The (111) facet of BaPbTi2O6 (#38) was studied in ML-DFT (r2SCAN), where its ionization energy equals 5.46 eV.
Within ML-DFT (r2SCAN), a neutral Nb vacancy in Nb5Pt3 (P63/mcm) (Nb-rich) is found to have a defect formation energy of 1.79 eV.
Within ML-DFT (r2SCAN), the interface between V3Ca and amorphous HfSiO4 (remark: a learned potential made the glass) is found to have an unrelaxed work of separation of 2.30 J/m2.
Within ML-DFT (r2SCAN), Ca2FeNiGe2 (#193) is found to have a plasma energy of 2.37 eV.
Nb2Tl2GeSe8 (#44) was studied in ML-r2SCAN+rVV10, where its estimated energy band gap equals 0.85 eV.
Within ML-DFT (r2SCAN), Zr40NiRu7N24 (F-43m) is found to have a modulus of elasticity in shear of 108 GPa.
Ba2CeTiO6 (C2/m) was studied in ML-DFT (r2SCAN), where its electron effective mass m* equals 26.1 m0.
Cd2Ga4SiSnAs8 (P-1) was studied in ML-r2SCAN+rVV10 (remark: without LO-TO splitting), where its highest optical phonon frequency at Γ equals 380 cm^-1.
Within ML-r2SCAN+rVV10, Sc3AlN2 (#194) is found to have an E_form of -1.62 eV/atom.
Within ML-hybrid DFT (HSE06), the (111) facet of Na2PdBr4 (#130) (from the bulk band edges) is found to have an ionization energy of 7.09 eV.
Within ML-r2SCAN+rVV10 with HSE06 band edges, a Se atom occupying an As lattice site (SeAs) in Te2GeAs2 (#14) (in the growth that favours it most) (remark: further charges may be stable) is found to have a formation energy for EF in the middle of the band gap of 0.95 eV.
Within ML-DFT (r2SCAN), Sr12TbZn2Bi9 (P42/nmc) is found to have a plasma energy of 0.88 eV.
melt-quenched amorphous La2O3-TiO2-SiO2 (39.9 mol% La2O3 and 18.2 mol% SiO2, balance TiO2) was studied in an ML model of a learned potential, where its mass density (ρ) equals 5.29 g/cm³.
Within ML-r2SCAN+rVV10, LaGeBi (Cmcm) is found to have a plasma energy of 4.44 eV.
Ca3Ni4Sn4 (#217) was studied in ML-DFT (r2SCAN), where its E_form equals -0.44 eV/atom.
the interface between largely disordered Zr3Ni and amorphous HfSiO4 was studied in ML-DFT (r2SCAN) (remark: a learned potential made the glass), where its unrelaxed work of separation equals 3.13 J/m2.
Within ML-DFT (r2SCAN), manganese phosphide (MnP) (#62) (remark: without LO-TO splitting) is found to have a highest optical phonon frequency at Γ of 423 cm^-1.
The (11-20) facet of HfIrGa (#194) was studied in ML-DFT (r2SCAN), where its work function φ equals 4.52 eV.
the β-Al0.75In0.25GaO3/β-(Al0.75Ga0.25)2O3 interface on β-Al0.25In0.25Ga1.5O3(010) was studied in an ML model of a dielectric-dependent hybrid + SOC (remark: this method failed a lab check), where its valence-band edge of β-Al0.75In0.25GaO3 above that of β-Al1.5Ga0.5O3 equals 0.15 eV.
Within ML-r2SCAN with hybrid band edges, the interface between amorphous Al0.6Ta0.4O1.9 and InP (remark: a learned potential made the glass; this method failed a lab check) is found to have a conduction-band edge of Al0.6Ta0.4O1.9 above that of InP of 2.50 eV.
Within ML-r2SCAN with HSE06 band edges, F on O's site in RbOH·H2O (Cmc21) (in the growth that favours it most) (remark: further charges may be stable) is found to have a formation energy for EF in the middle of the band gap of 0.57 eV.
Within ML-DFT (r2SCAN), a neutral vacant O site (VO) in lanthanum(III) molybdate (La2Mo3O12) (#60) (O-rich) is found to have a defect formation energy of 5.21 eV.
Within ML-r2SCAN and HSE06, Y(SeO3)F (Pnma) is found to have a static k value of 7.7.
Within ML-r2SCAN+rVV10, without spin-orbit coupling, over all directions, Cs6BaF8 (#225) is found to have an electron effective mass m* of 0.48 m0.